crystal  method  remark  result
enargite-type Cu₃PSe₄(110)/orthorhombic ZnSb(100)  ML-r2SCAN+rVV10 with HSE06 band edges  -  VBO (Cu₃PSe₄ − ZnSb) -0.42 eV
chalcopyrite CuAlTe₂(110)/cubic RbBr(100)  ML-r2SCAN+rVV10 with HSE06 band edges  -  VBO (CuAlTe₂ − RbBr) 2.50 eV
tetragonal ZnGeP₂(110)/cubic spinel ZnAl₂S₄(111)  ML-r2SCAN+rVV10 with HSE06 band edges  -  VBO (ZnGeP₂ − ZnAl₂S₄) 1.12 eV
I4/mmm Ba2ZrO4(001) on P-1 HfZrO4(001) [baddeleyite (001)]  ML-r2SCAN+rVV10 with HSE06 band edges  -  VBO (Ba₂ZrO₄ − HfZrO₄) 0.39 eV
Pa-3 MgSe2(110) on Pm-3m LaAlO3(110)  ML-r2SCAN+rVV10 with HSE06 band edges  -  VBO (MgSe₂ − LaAlO₃) 2.21 eV
tetragonal BiOCl(001)/monoclinic Nb₂O₅(100)  ML-r2SCAN+rVV10 with HSE06 band edges  -  VBO (BiOCl − Nb₂O₅) 0.33 eV
cubic Tl₂PtCl₆(111)/monoclinic Ba₂TiO₄(101̄)  ML-r2SCAN+rVV10 with HSE06 band edges  -  VBO (Tl₂PtCl₆ − Ba₂TiO₄) -0.52 eV
hexagonal GaN(112̄0)/cubic InP(110)  ML-r2SCAN+rVV10 with HSE06 band edges  -  VBO (GaN − InP) -1.08 eV
cubic GaAs(110)/ε-GaSe(0001)  ML-r2SCAN+rVV10 with HSE06 band edges  -  VBO (GaAs − GaSe) 0.32 eV
normal spinel MgIn₂S₄(100)/monoclinic MgV₂O₆(001), fit 3  ML-r2SCAN+rVV10 with HSE06 band edges  -  VBO (MgIn₂S₄ − MgV₂O₆) 1.07 eV
F-43m CdS(110) on P4/nmm SnO(001)  ML-r2SCAN+rVV10 with HSE06 band edges  -  VBO (CdS − SnO) -1.42 eV
Ia-3 Y2O3(110) on P-3m1 SrMg2As2(0001), fit 2  ML-r2SCAN+rVV10 with HSE06 band edges  -  VBO (Y₂O₃ − SrMg₂As₂) -3.33 eV
Pm-3m PbTiO3(110) on R-3m TlErS2(0001)  ML-r2SCAN+rVV10 with HSE06 band edges  4f levels left out  VBO (PbTiO₃ − TlErS₂) -2.00 eV
P63/mmc Na3As(10-11) on Pmn21 Cu2CdGeS4(010)  ML-r2SCAN+rVV10 with HSE06 band edges  -  VBO (Na₃As − Cu₂CdGeS₄) 1.10 eV
R-3m RbErO2(0001) on P42/mnm GeO2(101)  ML-r2SCAN+rVV10 with HSE06 band edges  4f levels left out  VBO (RbErO₂ − GeO₂) 2.92 eV
cubic GaAs(110)/cubic CuI(110)  ML-r2SCAN+rVV10 with HSE06 band edges  -  VBO (GaAs − CuI) 0.35 eV